trigonal MgBr2 (0001)/cubic Ar (100) heterostructure by ML-r2SCAN+rVV10 with HSE06 band edges => valence band offset of MgBr2 with respect to Ar 3.15 eV
Ba2BiH2(1 1 4) surface in #139 by ML-PBEsol => surface energy σ 0.48 J/m^2
CdTe0.25S0.75/InP0.6875As0.3125, (001) orientation, at the in-plane lattice constant of GaAs by ML-HSE06+SOC (remark: this method failed a lab check) => conduction band offset of InAs0.3125P0.6875 with respect to CdS0.75Te0.25 0.15 eV
CeAl4C4 in #87, T = 300 K by ML-r2SCAN => isotope-pure lattice thermal conductivity (LTC) 19.4 W/m-K
Mo(110) on Li2CO3(001) (zabuyelite structure) by ML-r2SCAN+rVV10 with HSE06 band edges => n-SBH 3.33 eV
cubic BaS (100) covered by cubic MgAg (100) by ML-r2SCAN+rVV10 with HSE06 band edges (remark: this method failed a lab check) => n-SBH 0.44 eV
Sr3Al3Si2 in #63 by ML-r2SCAN => Drude plasma energy ħΩ_p 2.42 eV
CeScSi-type GdTiGe by ML-r2SCAN => Drude plasma energy ħΩ_p 2.39 eV